{"compound": "orthorhombic Mg2GeO3", "space_group": "Cmc21, No. 36", "method": "ML-HSE06+D3", "predicted bandgap energy [eV]": 3.77}